Al7Cr7FeSbS24 (P-1) | ML-DFT-r2SCAN | refractive index 2.9
Ca3Ga2 (P4/mbm) | ML-DFT-r2SCAN | rms Fermi velocity 4.3 ×10⁵ m/s
Mo4P3Te2 (R-3m) | ML-DFT-r2SCAN | reflectance (650 nm) 46 %
gold scandium selenide (AuScSe3) (P21/m) | ML-r²SCAN+rVV10 | vibrational free energy (50 K) 26 meV/atom
AgIn3As2Se2 (P-4m2), (1 1 2) surface, from the bulk band edges | ML-r²SCAN+rVV10 | electron affinity 5.2 eV
ThSc3Sb4 (Cmmm) | ML-r²SCAN+rVV10 | width of hyperbolic range 0.00 eV
Y7SiSnTe8 (Cmce) | ML-r²SCAN+rVV10 | density 5.7 g/cm³
strontium lanthanum copper silicide (SrLa3CuSi3) (Pmm2) | ML-DFT-r2SCAN | elastic constant (C44) 28 GPa